As2 O6 Ti1 Zn1 (#8) by ML-r2SCAN meta-GGA → predicted hydrostatic deformation potential of the lowest direct gap (dE/d ln V) -0.54 eV
Ba3Be5Zn6Ga4O20 (I-42m) by ML-r2SCAN meta-GGA → predicted hydrostatic deformation potential of the lowest direct gap (dE/d ln V) -3.97 eV
ordered ZnSe0.5S0.5 (#156) by ML-r2SCAN+rVV10 → predicted hydrostatic deformation potential of the lowest direct gap (dE/d ln V) -3.71 eV
Ca3 O9 Sb2 Sr1 (#2) by ML-r2SCAN meta-GGA → predicted hydrostatic deformation potential of the lowest direct gap (dE/d ln V) -7.29 eV
Cr2 Cu5 F5 S5 Sr3 (#6) by ML-r2SCAN meta-GGA → predicted hydrostatic deformation potential of the lowest direct gap (dE/d ln V) -1.11 eV
As2 Mn1 O6 (#162) by ML-r2SCAN+U → predicted hydrostatic deformation potential of the lowest direct gap (dE/d ln V) 1.41 eV
Ge1 O6 Sn2 (#136) by ML-r2SCAN meta-GGA → predicted hydrostatic deformation potential of the lowest direct gap (dE/d ln V) -10.53 eV
Cu3 Ga1 Mg1 O6 Sn1 (#5) by ML-r2SCAN meta-GGA → predicted hydrostatic deformation potential of the lowest direct gap (dE/d ln V) -4.94 eV
Li7NbO6 (R3) by ML-r2SCAN meta-GGA → predicted hydrostatic deformation potential of the lowest direct gap (dE/d ln V) -1.77 eV
Ce2Ti9Zn6O24 (P-1) by ML-r2SCAN+U → predicted hydrostatic deformation potential of the lowest direct gap (dE/d ln V) 2.70 eV
Bi1 F4 In1 (#15) by ML-r2SCAN meta-GGA → predicted hydrostatic deformation potential of the lowest direct gap (dE/d ln V) 3.86 eV
tricalcium silicate (#186) by ML-r2SCAN meta-GGA → predicted hydrostatic deformation potential of the lowest direct gap (dE/d ln V) -0.62 eV